Output of a DFT surrogate for known or invented materials (not calculations)

When Sr$_4$MnCu$_2$SiGe$_4$ in No. 5 is calculated with ML-DFT-r2SCAN, the Debye temperature is 313 K.
We ran ML-DFT-r2SCAN on Ag$_2$GaAlF$_8$ in No. 2 and found that its Debye temperature is 286 K.
We ran ML-DFT-r2SCAN on Hf$_2$PdSb$_3$ in No. 115 and found that its Debye temperature is 232 K.
We ran ML-DFT-r2SCAN on HfAl$_3$Ru$_4$ in No. 123 and found that its Debye temperature is 455 K.
We ran ML-r2SCAN+rVV10 on Hf$_2$TiO$_6$ in No. 2 and found that its Debye temperature is 468 K.
When ZrTa$_2$C$_2$ in No. 8 is calculated with ML-DFT-r2SCAN, the Debye temperature is 474 K.
We ran ML-DFT-r2SCAN on ErAg2GaS4 in P1 and found that its Debye temperature is 225 K.
When LiLaPrPaO$_6$ in No. 14 is calculated with ML-DFT-r2SCAN, the Debye temperature is 370 K.
When SrSc$_2$(P$_2$O$_7$)$_2$ in No. 5 is calculated with ML-r2SCAN+U, the Debye temperature is 509 K.
We ran ML-DFT-r2SCAN on Ni$_6$W$_2$Mo in No. 52 and found that its Debye temperature is 434 K.
We ran ML-DFT-r2SCAN on Zr$_4$AlC$_2$Sn in No. 187 and found that its Debye temperature is 494 K.
When Ba3P2 in C2 is calculated with ML-r2SCAN+rVV10, the Debye temperature is 193 K.
We ran ML-DFT-r2SCAN on Pr$_6$FeAg$_3$Pd$_{10}$ in No. 65 and found that its Debye temperature is 225 K.
We ran ML-r2SCAN+U on Ca$_3$Ta$_2$VO$_9$ in No. 164 and found that its Debye temperature is 543 K.
When Cu$_2$AuGaTe$_4$ in No. 121 is calculated with ML-r2SCAN+rVV10, the Debye temperature is 141 K.
We ran ML-DFT-r2SCAN on TiWB2 in I41md and found that its Debye temperature is 730 K.
We ran ML-r2SCAN+rVV10 on Ba2GeSe4 in I4 and found that its Debye temperature is 185 K.
When Ti4Mn2Co6Cu6Ni3 in P-3m1 is calculated with ML-DFT-r2SCAN, the Debye temperature is 447 K.
We ran ML-DFT-r2SCAN on KNaZnO$_2$ in No. 12 and found that its Debye temperature is 344 K.
When Mn$_2$Nb$_3$O$_8$ in No. 12 is calculated with ML-r2SCAN+U, the Debye temperature is 428 K.
When Nd$_2$SiO$_4$(CN$_2$) in No. 2 is calculated with ML-DFT-r2SCAN, the Debye temperature is 423 K.
When Y$_3$Mg$_3$ZnCuGa in No. 174 is calculated with ML-DFT-r2SCAN, the Debye temperature is 331 K.
When C$_8$H$_{10}$O$_8$La$_2$Mn in No. 14 is calculated with ML-r2SCAN+rVV10, the Debye temperature is 340 K.
When Si$_4$Bi$_6$Mo$_3$Pd$_2$Ru$_2$ in No. 1 is calculated with ML-DFT-r2SCAN, the Debye temperature is 271 K.
When SrLaBi$_2$S$_4$F$_2$ in No. 99 is calculated with ML-DFT-r2SCAN, the Debye temperature is 234 K.
We ran ML-r2SCAN+rVV10 on ScSe2 in P321 and found that its Debye temperature is 252 K.
When TcRh$_4$Pt$_3$ in No. 139 is calculated with ML-DFT-r2SCAN, the Debye temperature is 398 K.
When Ru$_5$Rh$_3$ in No. 25 is calculated with ML-DFT-r2SCAN, the Debye temperature is 513 K.
We ran ML-DFT-r2SCAN on Ag2Co5Cu4 in Fmmm and found that its Debye temperature is 345 K.
We ran ML-DFT-r2SCAN on YHO in No. 35 and found that its Debye temperature is 573 K.
When C$_{17}$H$_{14}$CuN$_3$Se in No. 2 is calculated with ML-r2SCAN+rVV10, the Debye temperature is 269 K.
We ran ML-DFT-r2SCAN on V$_2$Rh$_5$Ir in No. 38 and found that its Debye temperature is 486 K.